At the ML-DFT-r2SCAN level, Hf3S4 (space group P63/m) shows an intrinsic resistivity at 300 K of 64 μΩ-cm.
At the ML-r2SCAN with hybrid band edges level, a SiGe channel with a Si0.8P0.2O2.1 dielectric (remark: a learned potential made the glass; this method failed a lab check) shows an electron tunneling barrier of 3.66 eV.
According to ML-DFT-r2SCAN, N/P site exchange in Cu2N3P (space group Cmc21) (charge: 0) has an antisite pair formation energy (nearby sites) of 7.45 eV.
According to ML-DFT-r2SCAN, Hf/In site exchange in Au2Hf3In (space group P63/mmc) (charge: 0) has an antisite pair formation energy (nearby sites) of 1.14 eV.
According to ML-DFT-r2SCAN, ScCo2Zn10 (space group Cmcm) has an ωp of 2.93 eV.
At the ML-r2SCAN+rVV10 level, monolayer ZrSe3 on MoSi2(110) shows a work per unit area to rigidly separate the interface of 1.48 J m-2.
At the ML-r2SCAN with HSE06 band edges level, N on S's site in CdBeS2 (space group Pna21) (remark: further charges may be stable) shows an acceptor ionization energy (-/0) of 0.73 eV.
According to ML-DFT-r2SCAN, amorphous SiO2/HfO2 with an oxide layer of 75% Y and 25% Mo (remark: a learned potential made the glass; this method failed a lab check; the HfO2 is largely crystalline) has a change in threshold voltage of -0.318 V.
At the ML-DFT-r2SCAN level, AlLaN2 (space group P212121) (remark: without LO-TO splitting) shows a highest phonon wavenumber at q = 0 (without LO–TO splitting) of 762 cm⁻¹.
According to ML-rev-vdW-DF2, Br2Se (space group P1) has an estimated energy band gap of 1.13 eV.
According to ML-DFT-r2SCAN, amorphous magnesium-tellurium-sulfur (9 at.% Mg, 63 at.% Te and 28 at.% S) (remark: a learned potential made the glass) has an εs of 28.3.
At the ML-DFT-HSE06 level, C6H18I2N2 (space group P2) shows an estimated energy band gap of 5.40 eV.
According to ML-DFT-r2SCAN, rhodium dissolved at low concentration in Ni (space group P63/mmc) has a heat of solution ΔH_sol from the pure element of 0.14 eV.
At the ML-DFT-HSE06 level, NO7TiV(001) surface (space group P21/m) (from the bulk band edges) shows a valence band maximum below the vacuum level of 9.45 eV.
At the ML-HSE06 on a learned potential's paths level, O migration by the vacancy mechanism in Sc2O3 (space group P-421c) (charge: -2, path: the easiest) shows a migration barrier of 0.64 eV.
At the ML-r2SCAN+rVV10 level, cubic NbN (100)/cubic ThP (100) (remark: this method failed a lab check) shows a work of separation of 1.60 J m-2.
At the ML-DFT-r2SCAN level, PdPt2Sb (space group P4/mmm) shows a compression modulus of 184 GPa.
According to ML-r2SCAN with HSE06 band edges, the ZnS (110)/YIr interface (remark: this method failed a lab check) has an electron Schottky barrier of 0.99 eV.
According to ML-r2SCAN+U, ZrVCrO5 (space group R-3) (at 300 K) has a lattice thermal conductivity without isotope scattering of 11.8 W/m-K.
According to ML-DFT (LDA), As3SbY2(105) surface (space group Immm) has a work function φ of 4.32 eV.
According to ML-DFT-r2SCAN, GdINa2O6 (space group Fmm2) has a CBM effective mass of 0.65 m_0.
According to ML-DFT-r2SCAN, La2Pb5Sn3 (space group Cmmm) has an ωp of 4.54 eV.
At the ML-DFT-r2SCAN level, the SbPb/HfO2 interface (remark: a learned potential made the glass; this method failed a lab check) shows an eWF of 4.31 eV.
According to ML-r2SCAN+U, Cs3Cu9O18Ti2V4 (space group C2/c) has a high-frequency dielectric constant ε∞ of 5.01.
According to ML-DFT-r2SCAN, Y3ZrNi4 (space group R-3m) has an enthalpy of formation of -0.31 eV per atom.
At the ML-r2SCAN+rVV10 with HSE06 band edges level, the tetragonal IrO2 (101)/hexagonal ZnO (11-20) interface, coincidence cell 3 (remark: this method failed a lab check) shows an electron Schottky barrier of 0.47 eV.
According to ML-DFT-r2SCAN, Bi7Nb9Ni3(10-11) surface (space group R3m) has a work function φ of 4.14 eV.
At the ML-DFT-r2SCAN level, BLaO3 (space group R-3c) shows an ion-clamped dielectric constant (r²SCAN) of 3.50.
At the ML-DFT-r2SCAN level, the (0001) surface of GaBSe3 (space group P3121) shows an E_surf of 0.08 J m-2.
According to ML-DFT-r2SCAN, AlMgO4Sc (space group Imma) has an estimated energy band gap of 4.75 eV.
At the ML-r2SCAN with HSE06 band edges level, the Si (001)/NbPtSi interface (remark: this method failed a lab check) shows an electron Schottky barrier of 0.60 eV.
According to ML-DFT-r2SCAN, a-Si31.7K7.4O48N12.8 (remark: a learned potential made the glass) has an εs of 5.76.